Provenance: each value below was estimated by a machine-learned model emulating the named method, and none was calculated or measured. Some random noise has been added.

Property: binding energy (positive if they attract) (between neutral defects); system: the (Zr_i–Al_Ge) defect complex in zincblende Si0.5Ge0.5 (No. 216, modeled as an ordered alloy); surrogate HSE value: 1.80 eV.
We report the surrogate HSE pairing energy (neutral pair from neutral constituents, positive = bound) for the vacancy–Zr complex (Vac_S–Zr_i) in molybdenite (MoS2) (P63/mmc) as about 2.06 eV.
Within surrogate HSE, the E_bind (neutral pair from neutral constituents, > 0 is attractive) for silver in an interstitial position neighboring sulfur in an interstitial position (Ag_i–S_i) in wurtzite GaN (P63mc) comes to 2.41 eV.
System: the Te4V cluster in diamond cubic Si (Fd-3m) with a single niobium interstitial attached; functional: surrogate HSE; attachment energy (one extra neutral interstitial joining a neutral cluster, positive if bound): 0.29 eV.
For a system consisting of Sn (100) on B-terminated aluminium diboride-type ScB$_{2}$ (11$\bar{2}$1) with an amount of oxygen equivalent to 0.33 ML where the two meet (remark: this method has passed no lab check, and failed one on pairs that react), the surrogate r²SCAN+rVV10 relaxed separation work is about 1.35 J/m².
The association energy for neutral defects (positive if bound) obtained with surrogate HSE for Br on Se's site next to Ge on W's site in 2H-WSe2 (P63/mmc) is 1.6 eV.
Note on the Co$_{Si}$–Sc$_{Si}$ complex in zinc-blende Si$_{0.5}$Ge$_{0.5}$ (ordered arrangement of the alloy atoms): binding energy (positive if they attract) (between neutral defects) with surrogate HSE is 0.4 eV.
Applied to an interface holding 1 ML of nitrogen between Ba (110) and B-terminated aluminium diboride-type VB$_{2}$ (0001) (remark: not checked against measurements), surrogate r²SCAN gives the separation energy per unit area (after relaxation, impurity kept on the side that minimizes the energy) as 1.6 J/m².
Surrogate r²SCAN relaxed separation energy per unit area for the Pd (111)/HfO$_{2}$ (111) (baddeleyite type) boundary decorated with 7.2 atoms/nm² of boron (remark: not checked against measurements): 0.8 J/m².
The short answer is that the surrogate HSE pairing energy (isolated neutral defects minus neutral pair, positive if bound) for lanthanum substituting for Te with a single fluorine adatom as its nearest neighbour in 1L MoTe$_{2}$ is 3.4 eV.
The best-site segregation energy (interface minus semiconductor interior) that surrogate r²SCAN assigns to beryllium on a host lattice site sitting between the NiGe (MnP type) film and the SiGe (001) surface (remark: an idealized interface) is about -0.6 eV.
Using surrogate HSE, we find that the pairing energy (neutral pair from neutral constituents, energy cost of separating the pair) for a defect pair of chlorine substituting for oxygen and molybdenum substituting for tin in rutile SnO2 is 2.2 eV.
Note that the surrogate r²SCAN interface segregation energy for a substitutional tin atom at the interface between NiSi (MnP type) and Ge (111) (remark: an idealized interface) is -0.2 eV.
The pairing energy (neutral pair from neutral constituents, energy cost of separating the pair) for a S–Na defect pair (S_F–Na_i) in fluorite CaF2, according to surrogate HSE, is 5.1 eV.
We consider the (Te_O–Pt_i) defect complex in anatase TiO2, for which the surrogate HSE E_bind for neutral defects (positive means attraction) is about 0.7 eV.
When a single hydrogen interstitial at the interface between Pt$_{3}$Si and SiGe (001) (remark: an idealized interface) is treated with surrogate r²SCAN, the interfacial segregation energy is about -1.1 eV.
